Machine-learning estimates, not calculations

The Nb–Zr complex (NbSc–ZrSc) in cubic Sc₂O₃ [Ia3̄] was studied in ML-estimated DFT-HSE06, where its E_bind (neutral defects, energy cost of separating the pair) equals 0.36 eV.

Within surrogate DFT-HSE06, the Mg–H complex (Mg_{Sn}–Hᵢ) in rutile SnO₂ [P4₂/mnm] is found to have an E_bind (neutral defects, energy cost of separating the pair) of 2.97 eV.

Within estimated DFT-HSE06, the N–Zn complex (NO–ZnSi) in quartz (SiO₂) [P3₂21] (remark: shallow levels aren't counted) is found to have an ε(2-/3-) − Ev of 5.75 eV.

Ge on Zr's site next to interstitial Na in monoclinic ZrO2 [P21/c] was studied in estimated DFT-HSE06 (remark: shallow levels aren't counted), where its ε(+/-) − Ev equals 3.56 eV.

Hf on Ga's site next to interstitial Be in wurtzite GaN [P63mc] was studied in ML-predicted DFT-HSE06, where its E_bind ((Hf_{Ga}–Beᵢ)[3+] formed from Hf_{Ga}[+] + Beᵢ[2+], energy cost of separating the pair) equals -0.89 eV.

La migration by the vacancy mechanism in AlAs [F-43m] (zinc-blende, on Al's site, paired with a vacancy of Al, charge -3) was studied in surrogate DFT-r2SCAN, where its migration barrier equals 2.39 eV.

Within surrogate DFT-r2SCAN, Ge migration by the interstitial mechanism in CaF2 [Fm-3m] (fluorite-type, charge 0) is found to have a migration barrier of 0.73 eV.

Within surrogate DFT-HSE06, the Be–Na complex (BeMg–NaMg) in Mg1 O1 is found to have an E_bind (neutral defects, energy cost of separating the pair) of 0.96 eV.